# Properties predicted by machine learning for real and hypothetical materials (not first-principles results)

Calculations on the (101) surface of tetragonal MgMoO6Sr2 in I4/m (from the bulk band edges) with ML-DFT-HSE06 yield an E_vac − E_VBM of 5.1 eV. With ML-r2SCAN+rVV10, we obtain for orthorhombic SbSe5Y7 in Cmcm a ΔEf of -1.8 eV per atom.